Machine-learning estimates, not calculations

ML-estimated r2SCAN run on GeO2 (P3121), Se migration by the interstitial mechanism, α-quartz, charge +1 finished: migration barrier = 0.75 eV
ML-predicted HSE06 run on C (Fd-3m), Re in interstitial configuration [0], diamond-cubic finished: activation energy for migration = 3.64 eV
ML-HSE06 run on GaAs (F-43m), Ni atom at an interstitial site with charge +2, zinc-blende finished: migration barrier = 0.75 eV
estimated r2SCAN run on TiO2 (I41/amd), vanadium migration by the interstitial mechanism, anatase, charge +2 finished: migration barrier = 1.16 eV
estimated r2SCAN run on La2O3 (P-3m1), Se substituting O and migrating via a O vacancy carrying total charge 0, hexagonal finished: activation energy for migration = 2.83 eV
ML-r2SCAN run on AlAs (F-43m), Ni on Al moving with a neighbouring V_Al [-2], zinc-blende finished: hopping barrier for long-range diffusion = 1.99 eV
surrogate r2SCAN run on TiC (Fm-3m), vacancy-mediated Ta diffusion, rock-salt, on C's site, paired with a vacancy of C finished: activation energy for migration = 4.98 eV
estimated r2SCAN run on rhombohedral LiTaO3, diffusing Sb interstitials [+1] finished: long-range migration barrier = 1.08 eV
surrogate r2SCAN run on litharge-type SnO, Ge in interstitial configuration [-2] finished: long-range migration barrier = 0.97 eV
estimated r2SCAN run on CaF2 (Fm-3m), As migration by the interstitial mechanism, fluorite-type, charge -1 finished: kinetic barrier to long-range diffusion = 0.75 eV
estimated r2SCAN run on CoSi2 (Fm-3m), Pd migration by the vacancy mechanism, fluorite-type, on Si's site, paired with a vacancy of Si finished: migration barrier = 1.79 eV
estimated r2SCAN run on ZrO2 (P21/c), C migration by the vacancy mechanism, monoclinic, on O's site, paired with a vacancy of O, charge -2 finished: energy barrier for diffusion (excluding formation) = 2.92 eV
ML-estimated HSE06 run on SiGe, Be on interstitial sites with charge 0, ordered zinc-blende finished: long-range migration barrier = 0.73 eV
estimated HSE06 run on In0.5Ga0.5As, with In and Ga in alternate (001) planes (the real alloy is mostly random), Cd interstitial in charge state +2 finished: migration barrier = 0.69 eV
ML-estimated r2SCAN run on ZnTe (F-43m), migration of interstitial aluminum, zinc-blende, charge +3 finished: hopping barrier for long-range diffusion = 1.11 eV
ML-estimated r2SCAN run on ZnO, N(i) [+3], wurtzite finished: long-range migration barrier = 1.46 eV